Compound; Space group; Method; Largest phonon band gap [cm-1]
Ca₂CdZrS₅; Cmc2₁; ML-r2SCAN+rVV10; 1
CsNa₂Bi₉; P2₁; ML-DFT-r2SCAN; 13
RaAuO₂; Cmmm; ML-DFT-r2SCAN; 38
ZnPt(CP)₄; P4₂/mcm; ML-DFT-r2SCAN; 994
YO₂; C2/m; ML-DFT-r2SCAN; 299
KSmSiS₄; P2₁2₁2₁; ML-r2SCAN+rVV10; 123
SbAsP₂; Cm; ML-r2SCAN+rVV10; 56
YAgS₂; P3m1; ML-DFT-r2SCAN; 19
Al₂Co(SeO₄)₂(OsO₃)₂; P1̄; ML-r2SCAN+U; 56
BeHgBi4; Pc; ML-r2SCAN+rVV10; 186
HgB₄S₇; Pmn2₁; ML-DFT-r2SCAN; 76
Li₂ZrSi₂O₇; P1̄; ML-DFT-r2SCAN; 109
Yb₂MgZrO₆; P2₁/c; ML-DFT-r2SCAN; 28
Ga₂O₂(CN₂); P3̄m1; ML-DFT-r2SCAN; 739
ordered Mg₀.₅Cd₀.₅HfP₂; I4̄; ML-r2SCAN+rVV10; 38
CaAuO2; Cmmm; ML-DFT-r2SCAN; 7